Estimates for ideal, clean interfaces

Within ML-estimated r²SCAN+rVV10, HfMo2(111)/BeF2(10-10) (remark: this method failed a lab check: work of separation) is found to have an ideal work of separation (W_sep) of 1.39 J m-2.
Within ML-estimated r²SCAN+rVV10, P63/mmc Ta2GaC(0001) on Fd-3m LaRu2(111) is found to have an ideal work of separation (W_sep) of 3.29 J m-2.
Hf(10-11)/Mo(110) was studied in ML-estimated r²SCAN+rVV10, where its ideal work of separation (W_sep) equals 4.87 J m-2.
Within ML-estimated r²SCAN+rVV10, V3B4(001)/Pd3Sn(111) is found to have an ideal work of separation (W_sep) of 3.88 J m-2.
Within ML-estimated r²SCAN+rVV10, Pt2Si3(0001)/HfSe3(10-1) (remark: this method failed a lab check: work of separation) is found to have an ideal work of separation (W_sep) of 1.35 J m-2.
Within ML-estimated r²SCAN+rVV10, Fm-3m Ir2P(100) on Fd-3m Ge(100) (remark: this method failed a lab check: work of separation) is found to have an ideal work of separation (W_sep) of 4.89 J m-2.
Within ML-estimated r²SCAN+rVV10, I-42d AgGaTe2(101) on I41/amd YPO4(100) is found to have an ideal work of separation (W_sep) of 0.29 J m-2.
Within ML-estimated r²SCAN+rVV10, LaSn3(110)/InS(100) (remark: this method failed a lab check: work of separation) is found to have an ideal work of separation (W_sep) of 1.01 J m-2.
TiS3(001)/rhombohedral Al2O3(11-23) was studied in ML-estimated r²SCAN+rVV10, where its ideal work of separation (W_sep) equals 0.53 J m-2.
BaAg5(11-21)/Pt3Si(110) was studied in ML-estimated r²SCAN+rVV10, where its ideal work of separation (W_sep) equals 2.4 J m-2.
Ti2C(100)/NiSi(111) was studied in ML-estimated r²SCAN+rVV10, where its ideal work of separation (W_sep) equals 3.62 J m-2.
Within ML-estimated r²SCAN+rVV10, ZrS(001)/Sb2Te(0001) is found to have an ideal work of separation (W_sep) of 0.59 J m-2.
Cu3Al(100)/MoSe2(0001) was studied in ML-estimated r²SCAN+rVV10 (remark: this method failed a lab check: work of separation), where its ideal work of separation (W_sep) equals 0.57 J m-2.
Ru(0001) on TaN-terminated TaN(10−11) (tungsten carbide structure) was studied in ML-estimated r²SCAN+rVV10 (remark: this method has passed no lab check, and failed one on pairs that react), where its separation work equals 4.13 J m-2.
Within ML-estimated r²SCAN+rVV10, Fm-3m Pt(100) on P-3m1 MgCl2(0001) (remark: this method failed a lab check: work of separation) is found to have an ideal work of separation (W_sep) of 0.32 J m-2.
YB2(10-10)/Ir2Si(001) was studied in ML-estimated r²SCAN+rVV10, where its ideal work of separation (W_sep) equals 4.85 J m-2.
TiN(001) on CaZrO3(001) (orthorhombic perovskite type) was studied in ML-estimated r²SCAN+rVV10 (remark: this method failed a lab check: a work of adhesion's change between two substrates), where its separation work equals 1.25 J m-2.
Mg(0001) on Ti-terminated Ti5Si3(0001) (Mn5Si3 type) was studied in ML-estimated r²SCAN+rVV10 (remark: this method has passed no lab check, and failed one on pairs that react), where its separation work equals 1.81 J m-2.
P-6m2 MoC(10-11) on I4/mcm AgAuF4(110) was studied in ML-estimated r²SCAN+rVV10 (remark: this method failed a lab check: work of separation), where its ideal work of separation (W_sep) equals 2.99 J m-2.
Within ML-estimated r²SCAN+rVV10, NdCd(100)/VRh3(100) is found to have an ideal work of separation (W_sep) of 4.45 J m-2.
P42/mnm IrO2(101) on Pnma PtGe(011) was studied in ML-estimated r²SCAN+rVV10, where its ideal work of separation (W_sep) equals 1.65 J m-2.
Co2FeSi(110)/rhombohedral CuAlO2(01-12) was studied in ML-estimated r²SCAN+rVV10 (remark: this method failed a lab check: work of separation), where its ideal work of separation (W_sep) equals 1.43 J m-2.
P63/mmc Ti2InN(0001) on Fm-3m LaN(100) was studied in ML-estimated r²SCAN+rVV10 (remark: this method failed a lab check: work of separation), where its ideal work of separation (W_sep) equals 2.34 J m-2.
Within ML-estimated r²SCAN+rVV10, CuPd(110) on ReB2(11−20) (rhenium diboride type) (remark: this method has passed no lab check, and failed one on pairs that react) is found to have a separation work of 4.3 J m-2.